Rough figures, taken from calculations and perturbed at random

Within approximate HSE06, the Ge_Al-O_N pair in wurtzite AlN [P63mc] is found to have an energy released by the reaction Ge_Al(-1) + O_N(+1) → Ge_Al–O_N(0) of 2.63 eV.
The Y_Al-O_i pair in alpha-Al2O3 [R-3c] was studied in approximate HSE06, where its neutral-state association energy equals 0.97 eV.